In0.4375Ga0.5625As0.3125Sb0.6875/InxGa1−xAs (x = 0.25), (001) orientation, at the in-plane lattice constant of Zn0.25Cd0.75Se
functional: ML-HSE06+SOC
remark: this method failed a lab check
ΔE_v (In0.4375Ga0.5625As0.3125Sb0.6875 relative to In0.25Ga0.75As): 0.49 eV

AlxGa1−xAs (x = 0.5)/Hg0.25Zn0.1875Mg0.5625S, (110) orientation, at the in-plane lattice constant of Si0.25Ge0.75
functional: ML-HSE06+SOC
remark: this method failed a lab check
ΔE_v (Al0.5Ga0.5As relative to Hg0.25Zn0.1875Mg0.5625S): 1.55 eV

InxGa1−xAs (x = 0.5)/AlxGa1−xAs (x = 0.6875), (001) orientation, at the in-plane lattice constant of Ge
functional: ML-HSE06+SOC
remark: this method failed a lab check
ΔE_v (In0.5Ga0.5As relative to Al0.6875Ga0.3125As): 0.54 eV

InxAl1−xP (x = 0.5625)/Ge1−xSnx (x = 0.125), (110) orientation, at the in-plane lattice constant of GaAs
functional: ML-HSE06+SOC
remark: this method failed a lab check
ΔE_v (In0.5625Al0.4375P relative to Ge0.875Sn0.125): -1.50 eV

Si1−xGex (x = 0.53125)/Ge1−xSnx (x = 0.125), (110) orientation, at the in-plane lattice constant of GaAs
functional: ML-HSE06+SOC
remark: this method failed a lab check
ΔE_v (Si0.46875Ge0.53125 relative to Ge0.875Sn0.125): -0.57 eV

AlSb/CdxMg1−xSe (x = 0.125), (110) orientation, at the in-plane lattice constant of InP
functional: ML-HSE06+SOC
remark: this method failed a lab check
ΔE_v (AlSb relative to Cd0.125Mg0.875Se): 2.36 eV

AlxGa1−xN (x = 0.1875)/ZnO, (0001) orientation, at the in-plane lattice constant of GaN
functional: ML-HSE06+SOC
remark: this method failed a lab check
ΔE_v (Al0.1875Ga0.8125N relative to ZnO): -0.23 eV

MgS1−xSex (x = 0.8125)/In0.0625Ga0.9375As0.5625Sb0.4375, (001) orientation, at the in-plane lattice constant of InP
functional: ML-HSE06+SOC
remark: this method failed a lab check
ΔE_v (MgS0.1875Se0.8125 relative to In0.0625Ga0.9375As0.5625Sb0.4375): -2.22 eV

MgTe/Hg0.125Zn0.375Cd0.5Te, (110) orientation, at the in-plane lattice constant of CdTe
functional: ML-HSE06+SOC
remark: this method failed a lab check
ΔE_v (MgTe relative to Hg0.125Zn0.375Cd0.5Te): -0.83 eV

InxAl1−xP (x = 0.625)/Si1−xGex (x = 0.96875), (001) orientation, at the in-plane lattice constant of In0.1875Ga0.8125P
functional: ML-HSE06+SOC
remark: this method failed a lab check
ΔE_v (In0.625Al0.375P relative to Si0.03125Ge0.96875): -1.17 eV

In0.4375Ga0.5625As0.9375Sb0.0625/In0.875Ga0.125P on InP(110)
functional: ML-HSE06+SOC
remark: this method failed a lab check
ΔE_v (In0.4375Ga0.5625As0.9375Sb0.0625 relative to In0.875Ga0.125P): 0.50 eV

AlP1−xSbx (x = 0.625)/InP, (110) orientation, at the in-plane lattice constant of InP
functional: ML-HSE06+SOC
remark: this method failed a lab check
ΔE_v (AlP0.375Sb0.625 relative to InP): 0.49 eV

Si1−xGex (x = 0.1875)/Si1−xGex (x = 0.15625), (001) orientation, at the in-plane lattice constant of Si
functional: ML-HSE06+SOC
remark: this method failed a lab check
ΔE_v (Si0.8125Ge0.1875 relative to Si0.84375Ge0.15625): 0.03 eV

In0.0625Ga0.9375P/Al0.3125Ga0.6875P on Ge(110)
functional: ML-HSE06+SOC
remark: this method failed a lab check
ΔE_v (In0.0625Ga0.9375P relative to Al0.3125Ga0.6875P): 0.16 eV

InP/GaAs1−xSbx (x = 0.8125), (001) orientation, at the in-plane lattice constant of InP
functional: ML-HSE06+SOC
remark: this method failed a lab check
ΔE_v (InP relative to GaAs0.1875Sb0.8125): -1.11 eV

AlAs1−xSbx (x = 0.6875)/In0.4375Al0.5625As0.1875Sb0.8125, (001) orientation, at the in-plane lattice constant of InAs
functional: ML-HSE06+SOC
remark: this method failed a lab check
ΔE_v (AlAs0.3125Sb0.6875 relative to In0.4375Al0.5625As0.1875Sb0.8125): -0.32 eV

ZnO/Mg0.0625Cd0.0625Zn0.875O on In0.1875Ga0.8125N(0001)
functional: ML-HSE06+SOC
remark: this method failed a lab check
ΔE_v (ZnO relative to Mg0.0625Cd0.0625Zn0.875O): 0.01 eV

In0.5Al0.1875Ga0.3125As/GaAs0.5Sb0.5 on In0.25Al0.75Sb(001)
functional: ML-HSE06+SOC
remark: this method failed a lab check
ΔE_v (In0.5Al0.1875Ga0.3125As relative to GaAs0.5Sb0.5): -0.36 eV

GaAs1−xSbx (x = 0.5625)/InxAl1−xSb (x = 0.0625), (001) orientation, at the in-plane lattice constant of GaSb
functional: ML-HSE06+SOC
remark: this method failed a lab check
ΔE_v (GaAs0.4375Sb0.5625 relative to In0.0625Al0.9375Sb): 0.29 eV

In0.875Ga0.125P0.4375Sb0.5625/In0.25Al0.75As0.875Sb0.125, (001) orientation, at the in-plane lattice constant of InP
functional: ML-HSE06+SOC
remark: this method failed a lab check
ΔE_v (In0.875Ga0.125P0.4375Sb0.5625 relative to In0.25Al0.75As0.875Sb0.125): 0.76 eV

InP/CdS1−xSex (x = 0.5), (001) orientation, at the in-plane lattice constant of InP
functional: ML-HSE06+SOC
remark: this method failed a lab check
ΔE_v (InP relative to CdS0.5Se0.5): 0.52 eV

GaAs1−xPx (x = 0.125)/InxGa1−xAs (x = 0.125), (001) orientation, at the in-plane lattice constant of GaAs
functional: ML-HSE06+SOC
remark: this method failed a lab check
ΔE_v (GaAs0.875P0.125 relative to In0.125Ga0.875As): -0.10 eV

InAs/InAs1−xSbx (x = 0.1875), (110) orientation, at the in-plane lattice constant of InP
functional: ML-HSE06+SOC
remark: this method failed a lab check
ΔE_v (InAs relative to InAs0.8125Sb0.1875): -0.28 eV

ZnTe/In0.0625Al0.9375As0.125Sb0.875, (110) orientation, at the in-plane lattice constant of Hg0.25Mg0.75Se
functional: ML-HSE06+SOC
remark: this method failed a lab check
ΔE_v (ZnTe relative to In0.0625Al0.9375As0.125Sb0.875): -0.42 eV

GaAs1−xPx (x = 0.375)/AlxGa1−xAs (x = 0.6875), (001) orientation, at the in-plane lattice constant of GaAs
functional: ML-HSE06+SOC
remark: this method failed a lab check
ΔE_v (GaAs0.625P0.375 relative to Al0.6875Ga0.3125As): 0.29 eV

Al0.75Ga0.25As0.625Sb0.375/In0.9375Ga0.0625As0.25P0.75, (001) orientation, at the in-plane lattice constant of InP
functional: ML-HSE06+SOC
remark: this method failed a lab check
ΔE_v (Al0.75Ga0.25As0.625Sb0.375 relative to In0.9375Ga0.0625As0.25P0.75): 0.33 eV

In0.375Ga0.625As0.875Sb0.125/In0.6875Al0.3125P on GaAs(110)
functional: ML-HSE06+SOC
remark: this method failed a lab check
ΔE_v (In0.375Ga0.625As0.875Sb0.125 relative to In0.6875Al0.3125P): 0.92 eV

Al0.9375Ga0.0625As0.1875Sb0.8125/InAs, (001) orientation, at the in-plane lattice constant of In0.25Al0.75Sb
functional: ML-HSE06+SOC
remark: this method failed a lab check
ΔE_v (Al0.9375Ga0.0625As0.1875Sb0.8125 relative to InAs): 0.09 eV

HgxCd1−xS (x = 0.5)/AlxGa1−xSb (x = 0.6875), (001) orientation, at the in-plane lattice constant of InP
functional: ML-HSE06+SOC
remark: this method failed a lab check
ΔE_v (Hg0.5Cd0.5S relative to Al0.6875Ga0.3125Sb): -1.48 eV

GaP/InxGa1−xAs (x = 0.125), (110) orientation, at the in-plane lattice constant of GaAs
functional: ML-HSE06+SOC
remark: this method failed a lab check
ΔE_v (GaP relative to In0.125Ga0.875As): -0.41 eV

In0.6875Ga0.3125As/GaSb on InP(001)
functional: ML-HSE06+SOC
remark: this method failed a lab check
ΔE_v (In0.6875Ga0.3125As relative to GaSb): -0.78 eV

InxAl1−xN (x = 0.375)/AlxGa1−xN (x = 0.1875), (0001) orientation, at the in-plane lattice constant of GaN
functional: ML-HSE06+SOC
remark: this method failed a lab check
ΔE_v (In0.375Al0.625N relative to Al0.1875Ga0.8125N): 0.21 eV